Machine-learning estimates for possibly hypothetical materials (not first-principles results):

| formula | space group | theory | estimated band-gap energy [eV] |
|---|---|---|---|
| RbZnNpTe3 (rubidium zinc neptunium telluride) | No. 1 | ML-r2SCAN+rVV10 | 1.1 |